Surrogate-model predictions

compound & space group & case & theory & migration barrier [eV] \\
\hline
SiC & P63mc & Cu migration by the vacancy mechanism, 4H, on C's site, paired with a vacancy of C, charge -2 & ML-HSE06 hybrid DFT & 3.74 \\
YOF & R-3m & La migration by the vacancy mechanism, rhombohedral, on Y's site, paired with a vacancy of Y, charge -3 & ML-HSE06 hybrid DFT & 3.13 \\